These calculated values have been blurred a little, so none is exact

ordered ferroelectric HfZrO4 (Pc), interstitial B diffusion, q=+3 by approximate hybrid DFT (HSE06) -> migration energy barrier along the [1 0 0] direction 0.79 eV
ZrO2 (P21/c), Sb migration by the interstitial mechanism, monoclinic, charge -1 by approximate hybrid DFT (HSE06) -> migration barrier within the (1 0 0) plane 1.6 eV